README: all listed values are machine-learned estimates of what the stated method would give and should not be cited as calculations or measurements. Some random noise has been added.

Surrogate HSE06 complex binding energy (sum of the two neutral formation energies minus that of the neutral pair) for the first-neighbour pair formed by substitutional Hf on the Sn site and a single Mn interstitial in litharge-type SnO: -0.4 eV.
We consider a vacancy decorated with one As and three Al on adjacent substitutional sites in Ge (Fd-3m) (remark: all defects neutral), for which the surrogate HSE06 cumulative binding energy is about 3.19 eV.
Our surrogate r2SCAN estimate of the segregation energy per dopant atom for one Nb atom in an interstitial position at the interface that SiGe(001) forms with amorphous HfO1.22N0.52 (remark: an idealized interface; a learned potential made the glass) is about -1.1 eV.
We report the surrogate HSE06 pair binding strength (energy by which the neutral pair lies below its separate neutral constituents) for Sr substituting for Si in the first coordination shell of the N_O substitutional defect in hafnon, HfSiO4 as about 2.5 eV.
The entry for Al-ended Nb2AlC(0001) (211 MAX structure) coated with Au(001), with 12.0 atoms of H per square nanometre at the boundary (remark: this method has passed no lab check, and failed one on pairs that react) records the surrogate r2SCAN+rVV10 impurity-modified work of separation as 1.95 J/m².
For Ge occupying one Cu site adjacent to the Zr_i defect in cuprite Cu2O, the binding energy (separated minus paired, all defects neutral) at the surrogate HSE06 level of theory is 1.3 eV.
[surrogate HSE06] The defect-defect binding energy for Hf substituting for Si and Re at a site normally held by Ge in adjacent positions in the SiGe (F-43m) lattice (remark: all defects neutral) is 1.4 eV.
With exchange and correlation described by surrogate HSE06, the binding energy for Mn at a site normally held by Ge and one Se atom in place of a host Ge atom side by side in SiGe (F-43m) (remark: all defects neutral) is 1.3 eV.
Using surrogate HSE06, we find that the association energy (energy released on pairing, with all species neutral) for the As_Te substitutional defect and a single Pd interstitial side by side in ZnTe is 1.5 eV.
Evaluating the work of separation after relaxation for TaSi2(11-21) (C40 structure) covered first with Cl at a coverage of 0.44 ML and then with Au(111) (remark: not checked against measurements) with surrogate r2SCAN gives about 0.1 J/m2.
